# Values estimated by a neural network for known or invented materials (not simulated directly)

hexagonal Ho2OsS2 [P6_3/mmc] was studied in ML-r2SCAN, where its elastic constant (C33) equals 180 GPa.